Within ML-r²SCAN+rVV10, non-crystalline Ge–B–N (51 at.% Ge, 15 at.% B and 34 at.% N, 1.827 g/cm3) (remark: a learned potential made the glass) is found to have an energy of formation from the elements of -0.18 eV/atom.
Within ML-r²SCAN+rVV10, rhombohedral Pd2Ir2O5 (R-3m) is found to have a formation energy from the elements of -0.59 eV/atom.
Within ML-r²SCAN with hybrid band edges, the Zr0.9Nb0.1O2.05/4H-SiC heterojunction (remark: a learned potential made the glass; this method failed a lab check) is found to have a conduction band offset ΔE_c (positive if lower in the semiconductor) of 0.10 eV.
Within ML-r²SCAN with HSE06's shift, non-crystalline SrAlTiHfOx (Sr:Al:Ti:Hf = 38:36:21:5) (remark: a learned potential made the glass; this method failed a lab check) is found to have an estimated optical band gap (Tauc) of 4.89 eV.
non-crystalline Si-Y-Ca-O-N (cation ratio Si:Y:Ca = 48:47:5, N/(N+O) = 0.58) was studied in ML-r²SCAN+rVV10 (remark: a learned potential made the glass), where its E-modulus equals 130 GPa.
the (0001) trigonal Zr(SeO3)2 surface (P-3) was studied in ML-r²SCAN+rVV10, where its valence band maximum below the vacuum level equals 6.35 eV.
hexagonal LaFe4Co2Pd3Rh2 (P-6m2) was studied in ML-PBEsol + SOC, where its resistivity ρ at 300 K equals 25.0 uOhm cm.
Within ML-r²SCAN, trigonal Hf2Co7Si8Ge (P3m1) (remark: without LO-TO splitting) is found to have a highest optical phonon frequency at Γ of 472 1/cm.
Within ML-r²SCAN, the (3-2-12) surface of Ba3BiN3 (R-3) (from the bulk band edges) is found to have a valence band maximum below the vacuum level of 2.47 eV.
a RhCr/SiO2 gate stack was studied in ML-r²SCAN (remark: a learned potential made the glass), where its rigid work of separation equals 0.93 J m⁻².
the (010) orthorhombic GaSb2O6 surface (Cmmm) was studied in ML-r²SCAN, where its work function φ equals 5.24 eV.
Within ML-r²SCAN, tetragonal PrScSi (P4/nmm) is found to have a formation energy from the elements of -0.69 eV/atom.
the (101) monoclinic KIrW2Te3 surface (P2_1/m) was studied in ML-r²SCAN+rVV10, where its work function φ equals 3.89 eV.
Within ML-r²SCAN+rVV10, monoclinic Ga2Se2S (Cc) (remark: without LO-TO splitting) is found to have a highest optical phonon frequency at Γ of 376 1/cm.
Ti2Ga3 on GaN(000-1) was studied in ML-r²SCAN with HSE06 band edges (remark: this method failed a lab check), where its n-type SBH equals 0.78 eV.
monoclinic Mg32Co3Cu6Ag2Rh (P2_1/m) was studied in ML-r²SCAN, where its formation energy from the elements equals -0.04 eV/atom.
Within ML-r²SCAN, trigonal RbCuO2 (P31m) is found to have a modulus of rigidity (G) of 14.5 GPa.
Within ML-r²SCAN, hexagonal BaNi6Ga4 (P-6m2) is found to have a formation energy from the elements of -0.28 eV/atom.
Within ML-r²SCAN+rVV10, dilute B_P in orthorhombic P (Cmce) is found to have a heat of solution with respect to the pure elemental solute of 0.88 eV.
non-crystalline Ag–Ge–Te (10 at.% Ag, 36 at.% Ge and 54 at.% Te) was studied in ML-r²SCAN with HSE06's shift (remark: a learned potential made the glass; this method failed a lab check), where its estimated optical band gap (Tauc) equals 0.30 eV.
Within ML-r²SCAN, hexagonal FeMoMn2P4 (P-6m2) is found to have an estimated E_g of 0.00 eV.
Zr9Ta4Si4 (P-1) was studied in ML-r²SCAN, where its modulus of rigidity (G) equals 65 GPa.
F_S in tetragonal KCuWS4 (I-4) was studied in ML-r²SCAN+rVV10 with HSE06 band edges (remark: further charges may be stable), where its (0/1-) acceptor level above the valence band equals 2.35 eV.
amorphous In80O10N10 at 2.171 g/cm³ was studied in ML-r²SCAN+rVV10 (remark: a learned potential made the glass), where its E-modulus equals 57 GPa.